Surrogate-model predictions

baddeleyite-type hafnium(IV) oxide, W_Hf–Naᵢ complex by ML-estimated HSE (remark: shallow levels aren't counted) → transition level ε(+/0) measured from the VBM 4.52 eV
AlN (aluminium nitride), B_Al–Cd_Al complex by estimated HSE → binding energy of the complex ((B_Al-Cd_Al)• from B_Al• + Cd_Al×, energy cost of separating the pair) 0.45 eV
4H-carborundum, complex of In replacing Si and vanadium replacing Si by ML-predicted HSE (remark: shallow levels aren't counted) → transition level ε(-/2-) measured from the VBM 2.58 eV
diamond cubic Si [Fd-3m], interstitial Cl next to interstitial H by ML-HSE → binding energy of the complex (neutral defects, energy cost of separating the pair) 2.15 eV
bixbyite diindium trioxide [Ia3̄, #206], La_In–Oᵢ complex by ML-estimated HSE → binding energy of the complex (Fermi level at the host's own trapped hole's level, energy cost of separating the pair) 0.27 eV
HfZrO₄ (hafnium zirconate) [Pc, #7], La_Zr–V_Zr complex, ordered alloy structure by estimated HSE (remark: shallow levels aren't counted) → transition level ε(2-/3-) measured from the VBM 1.88 eV
baddeleyite (zirconium(IV) oxide), F_O–S_O complex by ML-predicted HSE (remark: shallow levels aren't counted) → transition level ε(+/0) measured from the VBM 4.98 eV
wurtzite GaN [P63mc], Re on Ga's site next to interstitial Ga by ML-estimated HSE (remark: shallow levels aren't counted) → transition level ε(5+/4+) measured from the VBM 0.18 eV
α-aluminum(III) oxide, Br_O–Y_Al complex by ML-predicted HSE → binding energy of the complex (neutral defects, energy cost of separating the pair) 0.56 eV
HfSiO4 [I41/amd], N migration by the interstitial mechanism, zircon-type, charge -1 by ML-predicted r²SCAN → migration barrier 1.22 eV
quartz (silicon(IV) oxide) [P3₂21, #154], C_O–Te_O complex by ML-HSE (remark: shallow levels aren't counted) → transition level ε(+/0) measured from the VBM 3.04 eV